A neutral V<sub>Mg</sub> center in melilite-type Ca<sub>2</sub>MgGe<sub>2</sub>O<sub>7</sub> (in the magnesium-rich limit) was studied in ML-r2SCAN, where its energy of formation equals 9.81 eV.